Estimated by a model fitted to DFT

* TaB(010)/NdOCl(001): ML-estimated r²SCAN+rVV10 (remark: this method failed a lab check: work of separation) work of separation W_sep 1 J/m^2
* CuSe2(010)/Fe2O3(01-12): ML-estimated r²SCAN+rVV10 (remark: this method failed a lab check: work of separation) work of separation W_sep 0.63 J/m^2
* ScPO4(100) (zircon type)–Pd(111) interface: ML-estimated r²SCAN+rVV10 (remark: this method failed a lab check: a work of adhesion's change between two substrates) work of separation W_sep 0.83 J/m^2
* Zr2Si(101)/YSe(100): ML-estimated r²SCAN+rVV10 work of separation W_sep 1.84 J/m^2
* Co2MnSn(110)/PtGe2(101): ML-estimated r²SCAN+rVV10 work of separation W_sep 2.81 J/m^2
* P4/nmm BiOF(001) on C2/c BiVO4(010): ML-estimated r²SCAN+rVV10 work of separation W_sep 0.66 J/m^2
* CoGe2(201)/HfB2(0001): ML-estimated r²SCAN+rVV10 work of separation W_sep 4.65 J/m^2
* Fd-3m YIr2(110) on R-3c PrAlO3(11-20): ML-estimated r²SCAN+rVV10 (remark: this method failed a lab check: work of separation) work of separation W_sep 2.16 J/m^2
* Ru(0001)/SiTe2(0001): ML-estimated r²SCAN+rVV10 work of separation W_sep 2.74 J/m^2
* Nb3Pt(110)/TaSb2(001): ML-estimated r²SCAN+rVV10 work of separation W_sep 3.8 J/m^2
* Ga-terminated Ti2GaC(0001) (211 MAX type)–Pt3Sn(111) interface: ML-estimated r²SCAN+rVV10 (remark: this method has passed no lab check, and failed one on pairs that react) work of separation W_sep 3.24 J/m^2
* P-6m2 LiPd(10-10) on Fm-3m K2SiF6(110): ML-estimated r²SCAN+rVV10 (remark: this method failed a lab check: work of separation) work of separation W_sep 0.51 J/m^2
* I41/amd TiO2(101) on Cmc21 Bi2GeO5(100): ML-estimated r²SCAN+rVV10 work of separation W_sep 0.9 J/m^2
* SrHfO3(010)/orthorhombic SrZrO3(010): ML-estimated r²SCAN+rVV10 work of separation W_sep 3 J/m^2
* Na(110)/Gd2BiO2(001): ML-estimated r²SCAN+rVV10 work of separation W_sep 1.42 J/m^2
* Ru(10-11)/YbHg(110): ML-estimated r²SCAN+rVV10 work of separation W_sep 3.19 J/m^2
* WSi2(110)/Ag(110): ML-estimated r²SCAN+rVV10 work of separation W_sep 2.3 J/m^2
* V3B4(001)/LaSb(100): ML-estimated r²SCAN+rVV10 work of separation W_sep 2.27 J/m^2
* Cu3Al(100)/Cs(110): ML-estimated r²SCAN+rVV10 work of separation W_sep 0.97 J/m^2
* KSnAs(10-10)/tetragonal BaTiO3(100): ML-estimated r²SCAN+rVV10 work of separation W_sep 0.95 J/m^2
* CoAl(100)/cubic ZrO2(110): ML-estimated r²SCAN+rVV10 (remark: this method failed a lab check: work of separation) work of separation W_sep 2.52 J/m^2
* Fd-3m Bi2Ru2O7(110) on Im-3m Nb(110): ML-estimated r²SCAN+rVV10 work of separation W_sep 4.65 J/m^2
* Ta5B6(010)/NbPd3(112): ML-estimated r²SCAN+rVV10 work of separation W_sep 4.79 J/m^2
* Ru(10-10)/RuAs2(001): ML-estimated r²SCAN+rVV10 (remark: this method failed a lab check: work of separation) work of separation W_sep 3.64 J/m^2
* ScRh3(100)/Fe3Si(100): ML-estimated r²SCAN+rVV10 work of separation W_sep 6.17 J/m^2
* Cu(100)/MnIr(112): ML-estimated r²SCAN+rVV10 work of separation W_sep 3.57 J/m^2
* TiIr3(100)/TiGa3(101): ML-estimated r²SCAN+rVV10 work of separation W_sep 4.78 J/m^2
* 1T'-MoTe2(001)/W2C(101): ML-estimated r²SCAN+rVV10 work of separation W_sep 1.96 J/m^2
* Hf(10-10)/OsP2(010): ML-estimated r²SCAN+rVV10 (remark: this method failed a lab check: work of separation) work of separation W_sep 3.81 J/m^2
* P21/c Ca3WO6(10-1) on F-43m CuBr(110): ML-estimated r²SCAN+rVV10 work of separation W_sep 0.78 J/m^2
* Zr3Te(110)/CdCN2(01-12): ML-estimated r²SCAN+rVV10 (remark: this method failed a lab check: work of separation) work of separation W_sep 2.7 J/m^2
* Pnma MoO3(100) on Pnma YF3(010): ML-estimated r²SCAN+rVV10 work of separation W_sep 0.22 J/m^2